Predictions of a model fitted to DFT for known or invented materials (not first-principles results):

| Crystal | Space group | Case | Theory | Remark | Result |
|---|---|---|---|---|---|
| YIr4B4 | P42/nmc, #137 | B diffusion via vacancies, path: the easiest | ML-r2SCAN on a learned potential's paths | - | E_m 1.99 eV |
| LiCa3SbO6 | R-3c, #167 | (11-20) face | ML-DFT-r2SCAN | - | valence band maximum below the vacuum level 4.54 eV |
| LaOBr(001) (P4/nmm)/SiC2N4(111) (Pn-3m) interface | - | - | ML-r2SCAN+rVV10 | this method failed a lab check | work of separation 0.41 J/m2 |
| Ca5SnCl12 | C2, #5 | - | ML-DFT-r2SCAN | - | r2SCAN electronic dielectric constant 2.92 |
| a-Ag62Ga26Ge12 | - | - | ML-r2SCAN with HSE06's shift | a learned potential made the glass; this method failed a lab check | estimated band gap energy by the Tauc method 1.61 eV |
| RaBeSiO4 | Cm | (010) surface, from the bulk band edges | ML-DFT-r2SCAN | - | valence band maximum below the vacuum level 6.24 eV |
| KScCd2S4 | R3m, #160 | - | ML-DFT-HSE06 | - | estimated VBM–CBM gap 2.71 eV |
| Cu2WS4 homobilayer | - | - | ML-r2SCAN+rVV10 | this method failed a lab check | work of separation 0.274 J/m2 |
| CsNa2VSe4 | I-42m, #121 | - | ML-r2SCAN+rVV10 | - | ΔH_f -1.14 eV per atom |
| ZrMo2O8(001) (C2/c)/NaErS2(10-14) (R-3m) interface | - | - | ML-r2SCAN+rVV10 | this method failed a lab check | work of separation 0.76 J/m2 |
| KNp2Se6 | Immm, #71 | - | ML-r2SCAN+rVV10 | - | elastic shear modulus 24.0 GPa |
| CuZn3ScS5 | P1 | Mg on Cu's site | ML-DFT-HSE06 | further charges may be stable | (0/+) CTL above the VBM 2.52 eV |
| Hf5Si3 on F-terminated diamond(110) | - | - | ML-DFT-r2SCAN | - | interface energy -3.38 J/m2 |
| DyY3Se6 | P2/m, #10 | - | ML-DFT-HSE06 | 4f levels left out | estimated VBM–CBM gap 1.63 eV |
| Sr3Y2ScTe12 | C2/m | - | ML-DFT-r2SCAN | - | ΔH_f -1.32 eV per atom |
| In3CdBi | P21/m, #11 | - | ML-DFT-r2SCAN | - | estimated VBM–CBM gap 0.00 eV |
| Sn2H16C19S5N2 | P2, #3 | - | ML-r2SCAN+rVV10 | without LO-TO splitting | highest-frequency Γ mode without LO–TO splitting 3437 cm⁻¹ |
| Zr5Al3Ga2Pt10 | Pmn21, #31 | (010) face | ML-DFT-PBEsol | - | surface energy per unit area 1.87 J/m2 |
| GeSi9C10 | Pmm2, #25 | - | ML-DFT-r2SCAN | - | bulk modulus B 228 GPa |
| TiN(001) coating on C-ended Ti3AlC(111) (antiperovskite structure) | - | - | ML-r2SCAN+rVV10 | this method failed a lab check | work of separation 2.69 J/m2 |
| MnHPO3 | P21/c, #14 | T/K = 300 | ML-r2SCAN+U | - | lattice thermal conductivity κ_pure of isotopically pure material 3.10 W m⁻¹ K⁻¹ |
| amorphous Ta65Zr35 oxide | - | - | ML-r2SCAN+rVV10 | a learned potential made the glass | density ρ 7.02 g cm⁻³ |
| MoIr2B4 | Immm | neutral B vacancy, B-rich | ML-DFT-r2SCAN | - | defect formation enthalpy ΔH_f 0.02 eV |
| Zr2CuSi | P21/m, #11 | Cu/Si site exchange, charge: 0 | ML-DFT-r2SCAN | - | energy cost of swapping two nearby atoms 0.46 eV |
| Y3ScAl4Ni4Ge8 | Cm | - | ML-DFT-r2SCAN | - | ω_p 3.01 eV |
| amorphous SiO2/HfO2 stack with an oxide layer whose cations are 75% indium and 25% boron | - | - | ML-DFT-r2SCAN | a learned potential made the glass; this method failed a lab check; the HfO2 is largely crystalline | threshold voltage shift -0.133 V |
| Al | - | dilute Sn impurity | ML-DFT-r2SCAN | - | solution energy relative to the elemental solute 1.14 eV |
| Ca2Mg2V2O9 | C2/c, #15 | - | ML-DFT-r2SCAN | - | elastic shear modulus 45.2 GPa |
| TaN(10-10) (P-62m)/MoS2(0001) (P63/mmc) | - | - | ML-r2SCAN+rVV10 with HSE06 band edges | this method failed a lab check | barrier height Φ_Bn 0.48 eV |
| amorphous Ga52Sc28Ho20 oxide | - | - | ML-DFT-HSE06 | a learned potential made the glass | estimated band gap including tail states 4.65 eV |
| AlxGa1−xAs (x = 0.125)–GaAs heterointerface grown on GaAs0.125Sb0.875(110) | - | - | ML-HSE06 with spin–orbit coupling | this method failed a lab check | ΔE_v (Al0.125Ga0.875As relative to GaAs) -0.06 eV |
| Mg6Ti7V14Rh14Au12 | I-4m2, #119 | - | ML-DFT-r2SCAN | - | elastic shear modulus 63 GPa |